These calculated values have been blurred a little, so none is exact

[approximate HSE06] HfO₂ (hafnium oxide) (Pca2₁), Si interstitial migration, polar orthorhombic, net charge 0: energy barrier for migration along [0 0 1] = 1.41 eV
[approximate r2SCAN] HfSiO4 (I41/amd), P migration by the interstitial mechanism, zircon-type, charge +5 (remark: r2SCAN's barrier changed by -0.31 eV from the smaller supercell to the larger, so it may not be converged in the cell's size; In r2SCAN a form with the displaced host atom further from the guest, or the host further rearranged, lies up to 0.6 eV below the lowest compact form): energy barrier for migration along [0 0 1] = 1.25 eV